At the ML-r2SCAN+rVV10 level, Cu3Sn(100) with an Y2O3(110) overlayer, lattice match 2 (remark: this method failed a lab check) shows a work of separation per unit area of 1.09 J/m^2.